Compound, Symmetry, Functional, Static relative permittivity
YMgAuO₃, #12, ML-r2SCANh, 12
Ti₃SBr₇, #21, ML-r2SCAN+U+rVV10 and HSE06, 8
CaMn(ScO₃)₂, #148, ML-r2SCAN+U and HSE06, 16
SnPo₂Bi₂O₉, #15, ML-r2SCANh, 47
AgGeSbS₃, #14, ML-r2SCAN and HSE06, 16
Tl₂Mo₃O₁₂, #15, ML-r²SCAN, 14
Sc₄V₂ZnIn₂O₁₃, #164, ML-r²SCAN, 24
AlHfVO₆, #11, ML-r2SCAN and r2SCAN+rVV10, 21
Y₃CoO₆, #148, ML-r²SCAN, 13
CsHgAsO4, P-1, ML-r²SCAN, 8
Sr₃P₂F, #15, ML-r²SCAN, 14
Ge₇MnFe₆F₃₄, #12, ML-r2SCAN+U and HSE06, 11
SrMgTi₂N₄, #99, ML-r²SCAN, 26
CaHf₆O₁₃, #2, ML-r2SCANh, 18
Zn₂GeAs₄, #62, ML-r2SCANh, 15
Ra₂VO₄, #139, ML-r2SCAN+U and HSE06, 30